Estimated by a model fitted to DFT

P-6m2 WC (10-10) on top of Fm-3m Co2MnGe (111); ML-r2SCAN+rVV10; W_sep 4.8 J/m2
Pm-3m TmTl (111) on top of P6_3/mmc La (0001); ML-r2SCAN+rVV10; W_sep 2 J/m2
I4/mcm Nb5Ge3 (101) on top of I4/mmm ZrH2 (101); ML-r2SCAN+rVV10; W_sep 2.6 J/m2
P6_3/mmc Ti3Al (0001) on top of Fm-3m K2SiF6 (111); ML-r2SCAN+rVV10 (remark: this method failed a lab check: work of separation); W_sep 0.4 J/m2